Estimated by a model fitted to DFT

- cubic SrZrO3(110) on top of tetragonal CdSnAs2(100): ML-predicted r2SCAN+rVV10 W_sep 0.63 J/m2
- Cmcm TaB(010) on P-6m2 LiPd(0001): ML-predicted r2SCAN+rVV10 W_sep 4.34 J/m2
- hexagonal Ru(10-11) on top of tetragonal WSi2(001): ML-predicted r2SCAN+rVV10 W_sep 5.16 J/m2
- cubic Pd(100) on top of cubic AlAs(100): ML-predicted r2SCAN+rVV10 (remark: this method failed a lab check: work of separation) W_sep 3.6 J/m2
- tetragonal Ta2B(101) on top of tetragonal Gd2BiO2(001): ML-predicted r2SCAN+rVV10 W_sep 3.04 J/m2
- tetragonal IrO2(110) on top of rhombohedral Ti8C5(01-12): ML-predicted r2SCAN+rVV10 W_sep 5.16 J/m2
- Fm-3m ZrN(100) on Pm-3m YAg(100): ML-predicted r2SCAN+rVV10 W_sep 2.21 J/m2
- F-43m LiAlGe(110) on Fm-3m NaBr(100): ML-predicted r2SCAN+rVV10 W_sep 0.43 J/m2
- Fm-3m Al(111) on Fd-3m Si(110): ML-predicted r2SCAN+rVV10 (remark: this method failed a lab check: work of separation) W_sep 1.85 J/m2
- tetragonal V3B2(110) on top of cubic Co(110): ML-predicted r2SCAN+rVV10 W_sep 5 J/m2
- tetragonal YSi2(101) on top of rhombohedral MoB2(01-12): ML-predicted r2SCAN+rVV10 W_sep 2.75 J/m2
- tetragonal W2B(211) on top of cubic Ar(100): ML-predicted r2SCAN+rVV10 (remark: this method failed a lab check: work of separation) W_sep 0.18 J/m2
- hexagonal CaAgP(10-10) on top of monoclinic ZrO2(110): ML-predicted r2SCAN+rVV10 W_sep 1.27 J/m2
- Pca21 PtGeSe(010) on I-42d AgGaSe2(101): ML-predicted r2SCAN+rVV10 W_sep 0.66 J/m2
- Rh(001) bonded to AlN(10−10): ML-predicted r2SCAN+rVV10 (remark: this method failed its lab check) W_sep 3.26 J/m2
- cubic LaH2(111) on top of orthorhombic Ag2GeS3(100): ML-predicted r2SCAN+rVV10 (remark: this method failed a lab check: work of separation) W_sep 1.93 J/m2